Surrogate-model predictions

| compound | theory | remark | ideal work of separation [J/m2] |
|---|---|---|---|
| Pbcn V2C(110) on I41md TaP(103) | ML-predicted r2SCAN+rVV10 | - | 4.09 |
| P63mc InN(10-10) on Pbca PdSe2(001) | ML-predicted r2SCAN+rVV10 | - | 0.78 |
| ditungsten carbide (010) with a palladium monotelluride (10-11) overlayer | ML-predicted r2SCAN+rVV10 | - | 2.84 |
| gadolinium vanadate (110) with a molybdenum digermanide (001) overlayer | ML-predicted r2SCAN+rVV10 | this method failed a lab check: work of separation | 1.25 |
| gallium antimonide (110) with a niobium arsenide (001) overlayer | ML-predicted r2SCAN+rVV10 | this method failed a lab check: work of separation | 2.61 |
| I4/mmm TaNi2(110) on Pm-3n Nb3Sn(111) | ML-predicted r2SCAN+rVV10 | - | 4.45 |
| nickel(II) sulfide (10-11) with a CaAg(010) overlayer | ML-predicted r2SCAN+rVV10 | - | 2.45 |
| P4/mbm YB4(100) on F-43m AlAs(111)B | ML-predicted r2SCAN+rVV10 | this method failed a lab check: work of separation | 2.13 |
| diplatinum silicide (112) with an yttrium sesquicarbide (100) overlayer | ML-predicted r2SCAN+rVV10 | - | 2.62 |
| P-4m2 Si3Ge(110) [diamond structure (100)] on Fdd2 Sr3As4(010) | ML-predicted r2SCAN+rVV10 | - | 1.17 |
| Fm-3m Ni(100) on Pnnm Pd2B(101) | ML-predicted r2SCAN+rVV10 | - | 4.04 |
| thorium monoselenide (100) with a tantalum monoboride (010) overlayer | ML-predicted r2SCAN+rVV10 | - | 2.56 |
| Fm-3m Pd(100) on Pm-3n W(100) | ML-predicted r2SCAN+rVV10 | - | 5.26 |
| lithium(110)/anti-CdI2-structured tantalum hemicarbide (01−11) interface | ML-predicted r2SCAN+rVV10 | this method has passed no lab check, and failed one on pairs that react | 2.1 |
| aluminum phosphide (110) with a tantalum hemicarbide (0001) overlayer | ML-predicted r2SCAN+rVV10 | this method failed a lab check: work of separation | 3.11 |
| platinum manganese (001) with a hafnium carbide (100) overlayer | ML-predicted r2SCAN+rVV10 | - | 2.88 |